# ML estimates (not simulated directly)

At the ML-DFT-r2SCAN level, AuNb5Ti6 (space group #150) shows an interband ε2 (2 eV) of 22.7.
At the ML-r2SCAN+rVV10 shifted to the HSE06 gap level, Sr4SnP4 (space group P42/nmc) shows a predicted onset above band gap of 0.478 eV.
At the ML-r2SCAN+U+rVV10 level, MoRb2Br5Cl (space group #5) shows a distance to the next valence band of its spin of 0.031 eV.
At the ML-HSE06 + SOC level, In0.1875Al0.8125N/Al0.75Ga0.25N on Al0.75Ga0.25N(0001) shows a predicted first layer's gap of 3.73 eV.
According to ML-r2SCAN+U, Mn4Ba7O15 (space group #111) has a magnetic moment of 0.001 μB per atom.
At the ML-DFT-r2SCAN level, Pt7Ru21HgZn28Li8 (space group #47) shows a daylight through a 10 nm film of 24.2 %.
At the ML-DFT-r2SCAN level, ordered MgSe0.2S0.8 (space group #119) (evaluated at temperature T = 300 K) shows a lattice thermal diffusivity of 11.8 mm²/s.
At the ML-DFT-r2SCAN level, Na3Ge2SeO12 (space group P-1) (at 300 K) shows a median speed (heat carriers) of 3.03 km/s.
At the ML-r2SCAN shifted to the HSE06 gap level, Al5Ca2F19 (space group #2) shows a predicted onset above band gap of 0.331 eV.
At the ML-r2SCAN with HSE06 band edges level, the point defect Va_O in Sc2S3O9 (space group #176) (under the most favorable growth conditions for the defect) (remark: further charges may be stable) shows a formation energy with Fermi level at valence band top (charge +2) of -1.81 eV.
At the ML-r2SCAN+rVV10 level, Cu(110) (Fm-3m)/Au(110) (Fm-3m) shows a contact potential of -0.55 eV.
At the ML-DFT-r2SCAN level, Ni2Co8InAlTi (space group #10) shows an interband ε2 (0.5 eV) of 86.
At the ML-DFT-r2SCAN level, Nb2MgS4 (space group #58) (evaluated at temperature T = 300 K) shows a lattice thermal diffusivity of 7.9 mm²/s.
At the ML-DFT-r2SCAN level, FrRaHgSb (space group F-43m) shows a r2SCAN gap without the coupling of 1.22 eV.
According to ML-DFT-r2SCAN, Sc3CuAl3Sn2 (space group P-62m) has a resistivity times mean free path of 18.8 ×10⁻¹⁶ Ω m².
At the ML-DFT-r2SCAN level, Zn8BeSe8O (space group #17) shows a largest shear d of 1.43 pC/N.
According to ML-r2SCAN+rVV10 and r2SCAN, OsRb2Cl6 (space group #225) has a strongest infrared line's intensity of 487 km/mol.
According to ML-DFT-r2SCAN, Ru5MoZr2B2 (space group #127) has a mean interband ε2 from 800 to 2500 nm of 20.4.
According to ML-DFT-r2SCAN, GaCoP (space group P63/mmc) has an interband ε2 (1 eV) of 18.4.
According to ML-DFT-r2SCAN, CuPt4Ir (space group #123) has a states at Fermi level of 1.05 per eV per atom.
According to ML-r2SCAN+rVV10, Zr4LaS8 (space group #166) has an interband ε2 (5 eV) of 5.46.
According to ML-DFT-PBEsol, YTe (space group Pm-3m) has a magnetic moment of 0.003 μB per atom.
At the ML-DFT-r2SCAN level, LuLiO2 (space group #62) shows a vibrational free energy (100 K) of 61.7 meV/atom.
According to ML-r2SCAN+rVV10, Cd4Se3S (space group Pmn21) has a distance to the next conduction band of 1.40 eV.
According to ML-DFT-r2SCAN, AgCu2Rh (space group #65) has a reflectance (450 nm) of 58.6 %.
At the ML-DFT-r2SCAN level, IrRuB (space group Cmcm) shows an elastic constant (C66) of 162.2 GPa.
At the ML-r2SCAN+rVV10 level, Ba2LiAgSb2 (space group P21212) (at 300 K) shows a frequency below which heat is carried (90%) of 74.1 cm-1.
According to ML-DFT-r2SCAN, WCo2TaO6 (space group #12) has a mean field temperature of 316 K.
At the ML-DFT-r2SCAN level, LaSr2F7 (space group #156) shows an ionic permittivity of 9.1.
According to ML-DFT-r2SCAN, NiZnSi (space group #62) has a colour CIELAB (L*) of 77.7.
According to ML-DFT-r2SCAN, Ga7Ag (space group #166) has a density of 6.82 g/cm³.
According to ML-r2SCAN+U shifted to the HSE06 gap, Fe2Ti3Mo(SiO4)6 (space group C2) has a predicted onset above band gap of 0.101 eV.